Surrogate-model predictions

Calculations on Hf on Al's site next to interstitial K in sapphire (Al2O3) with ML-HSE06 (remark: shallow levels aren't counted) yield a -1/-2 transition level relative to the CBM (downward) of 0.36 eV.

Calculations on P on Ga's site next to a vacancy of Ga in crystalline InGaZnO4, with Ga and Zn ordered in rows with ML-predicted HSE06 (remark: shallow levels aren't counted) yield a depth of the +2/0 level below the CBM of 1.95 eV.

With ML-estimated HSE06, we obtain for the N_O-N_O complex in cubic Y2O3 in Ia-3 (remark: shallow levels aren't counted) a CBM-referenced depth of ε(+2/+1) of 3.27 eV.

With ML-predicted HSE06, we obtain for the first-neighbour pair formed by a single C interstitial and Ga substituting for Si in β-Si3N4 in P63/m (remark: shallow levels aren't counted) a -1/-2 level below the conduction band minimum of 1.53 eV.

Calculations on substitutional Ta on the Hf sublattice beside N replacing an O atom in HfSiO4 in I41/amd with surrogate HSE06 (remark: shallow levels aren't counted) yield a +6/+5 level below the conduction band minimum of 6.74 eV.

With ML-HSE06, we obtain for substitutional copper on the zinc sublattice next to oxygen replacing a tellurium atom in ZnTe in F-43m (remark: shallow levels aren't counted) a distance of the 0/-1 level below the conduction band of 1.95 eV.

With surrogate HSE06, we obtain for Sn in place of one Sc atom beside In at a Sc site in cubic Sc2O3 in Ia-3 (remark: shallow levels aren't counted) a distance of the -1/-3 level below the conduction band of 0.13 eV.

Calculations on one O atom in an interstitial position adjacent to the Be_i defect in α-quartz SiO2 with ML-predicted HSE06 (remark: shallow levels aren't counted) yield a CBM-referenced depth of ε(-1/-2) of 0.79 eV.

With estimated HSE06, we obtain for the Na-on-Sn substitution as a nearest neighbour of Zr on the Sn sublattice in alpha-SnO in P4/nmm (remark: shallow levels aren't counted) a distance of the 0/-1 level below the conduction band of 0.51 eV.

Calculations on the nearest-neighbour configuration of the Co interstitial and the Te_O substitutional defect in monoclinic HfO2 with ML-HSE06 (remark: shallow levels aren't counted) yield a ε(-1/-3) measured down from the conduction band edge of 0.07 eV.

With ML-HSE06, we obtain for a complex of Ba at a W site and Sc at a W site in 2H-WSe2 in P63/mmc (remark: shallow levels aren't counted) a ε(-1/-2) measured down from the conduction band edge of 0.45 eV.

With ML-estimated HSE06, we obtain for substitutional Ca on the In site as a nearest neighbour of a single Mg atom replacing Ga in In0.5Ga0.5As, with In and Ga in alternate (001) planes (the real alloy is mostly random) (remark: shallow levels aren't counted) a CBM-referenced depth of ε(0/-1) of 0.58 eV.

Calculations on a complex of Sr on the Sn sublattice and the In-on-Sn substitution at nearest-neighbour separation in cassiterite (SnO2) with ML-estimated HSE06 (remark: shallow levels aren't counted) yield a E_C − ε(0/-1) of 1.88 eV.

With surrogate HSE06, we obtain for Al replacing a Ga atom next to a Mo_Ga substitution in wurtzite GaN (remark: shallow levels aren't counted) a E_C − ε(+3/+2) of 2.43 eV.

With estimated HSE06, we obtain for a single Be atom replacing Al directly beside the B_Al substitutional defect in rhombohedral LaAlO3 in R-3c (remark: shallow levels aren't counted) a CBM-referenced depth of ε(+2/+1) of 4.88 eV.

Calculations on F on C's site next to Re on C's site in 4H-SiC with ML-estimated HSE06 (remark: shallow levels aren't counted) yield a charge transition level (+3/+2) below the conduction band minimum of 2.01 eV.